These calculated values have been blurred a little, so none is exact.

Within the approximate HSE06 hybrid DFT approximation, the (−/2−) CTL above the VBM for Ga vacancy in zinc-blende GaAs (F-43m) (remark: v_Ga can rearrange into a lower defect) takes the value about 0.70 eV.
Applied to a pair made of a Be-on-B substitution and a missing N atom (Be_B–v_N) in c-boron nitride (remark: Be_B–v_N(-2) has rearranged away from the named sites), approximate PBE0 gives the (−/2−) CTL above the VBM as about 5.83 eV.
The approximate HSE06 hybrid DFT functional places the (0/−) CTL above the VBM for Sr on Hf's site next to Y on Hf's site in HfO2 (Pca21) at 0.89 eV.
The approximate r2SCAN meta-GGA (3+/+) CTL above the VBM for a pair made of a Na-on-Zn substitution and a S-on-O substitution (Na_Zn–S_O) in wurtzite zinc monoxide is about -0.32 eV.
For reference, the approximate r2SCAN meta-GGA (−/2−) CTL above the VBM for Mg on Si's site next to interstitial O in beta-Si3N4 (P63/m) (remark: Mg_Si–O_i can rearrange into a lower defect) is about 0.82 eV.
The table lists the approximate HSE06 hybrid DFT (−/3−) CTL above the VBM for a pair made of a Ba-on-Hf substitution and an interstitial Li atom (Ba_Hf–Liᵢ) in monoclinic hafnium(IV) oxide (P2₁/c) (remark: at or just beyond a band edge in HSE06) as 6.01 eV.
In approximate PBE0, the (2+/+) CTL above the VBM associated with C on Si's site next to interstitial O in alpha-quartz SiO2 (P3221) (remark: the host may rearrange around C_Si–O_i(+2)) is about 1.01 eV.
Approximate PBE0 puts the (2−/3−) CTL above the VBM for a pair made of a Sc-on-Al substitution and a missing Al atom (Sc_Al–v_Al) in w-aluminium nitride (remark: Sc_Al–v_Al can rearrange into a lower defect) at 3.39 eV.
The value we adopt for the approximate r2SCAN meta-GGA (−/2−) CTL above the VBM of a pair made of a Mg-on-Al substitution and a N-on-O substitution (Mg_Al–N_O) in rhombohedral lanthanum aluminium oxide is about 1.19 eV.
Going by approximate PBE0, the (2+/0) CTL above the VBM for a pair made of a missing N atom and an interstitial H atom (v_N–Hᵢ) in hexagonal boron nitride should be about 1.0 eV.
The approximate HSE06 hybrid DFT result for the (2+/+) CTL above the VBM of a substitutional Pd impurity (Pd_Si) in diamond cubic elemental silicon is about -0.3 eV.
Going by approximate PBE0, the (5+/−) CTL above the VBM for C on O's site next to Ta on Zr's site in monoclinic ZrO2 (P21/c) should be 2.9 eV.
Q: What is the approximate HSE06 hybrid DFT (2+/+) CTL above the VBM for Au on Si's site next to interstitial Na in diamond cubic Si (Fd-3m) (remark: at or just beyond a band edge in HSE06)? A: 0.42 eV.
